Compound & Method & Remark & Work of separation [J/m²] \\
\hline
Pmn21 TaIrTe4(001) on P63/mmc CuS(0001) & ML-r2SCAN+rVV10 & this method failed a lab check & 0.71 \\
film of orthorhombic BaCu$_{2}$S$_{2}$(001) on SnSe(100) (Pnma) & ML-r2SCAN+rVV10 & this method failed a lab check & 0.79 \\
film of cubic Co$_{2}$MnSi(110) on hexagonal CrSi$_{2}$(10-10) & ML-r2SCAN+rVV10 & this method failed a lab check & 4.07 \\
film of monoclinic LaNbO$_{4}$(010) on orthorhombic Ag$_{2}$GeO$_{3}$(011) & ML-r2SCAN+rVV10 & this method failed a lab check & 1.13 \\